Properties predicted by machine learning for possibly hypothetical materials.

strontium lead titanium oxide Sr2PbTiO6 [No. 14], native Sr interstitial by ML-hybrid DFT (HSE06) (remark: further charges may be stable) → (0/+) charge transition level above the VBM 2.78 eV
P6/mmm VB2(10-12) on Fm-3m Ca(111), fit 2 by ML-r²SCAN+rVV10 (remark: this method failed a lab check) → interfacial work of separation 2.63 J/m2